Surrogate-model predictions

cubic Co(111)/monoclinic LuNbO4(010) junction by estimated r²SCAN+rVV10 (remark: this method failed a lab check: work of separation) => work of separation 0.91 J m-2
tetragonal Ca4Bi2O(001)/cubic SrTe(100) junction by estimated r²SCAN+rVV10 => work of separation 0.87 J m-2
TaN(10-10) (P-62m)/cubic Mo(110) junction by estimated r²SCAN+rVV10 => work of separation 4.7 J m-2
cubic HfW2(100)/rhombohedral Bi3Se4(0001) junction by estimated r²SCAN+rVV10 => work of separation 3.38 J m-2
cubic CsCl(100)/tetragonal CuAlTe2(001) junction by estimated r²SCAN+rVV10 => work of separation 0.94 J m-2
orthorhombic Ir2Si(100)/cubic ScSe(100) junction by estimated r²SCAN+rVV10 => work of separation 3.28 J m-2
P3121 Se(10-10) on P-3m1 Ba5Ta4O15(0001) by estimated r²SCAN+rVV10 => work of separation 0.39 J m-2
cubic TaIr3(110)/cubic Ta(110) junction by estimated r²SCAN+rVV10 => work of separation 6.05 J m-2